Task: estimate the ML-r2SCAN with HSE06 band edges result for Ti on Ta's site in Li7TaO6 (R3) (remark: further charges may be stable).
Answer: (0/-) CTL above the VBM 1.50 eV

Task: estimate the ML-r2SCAN+rVV10 with HSE06 band edges result for vanadium substituting for magnesium in trigonal BaMg$_{2}$Bi$_{2}$ (P$\bar{3}$m1) (remark: further charges may be stable).
Answer: (0/-) CTL above the VBM 0.93 eV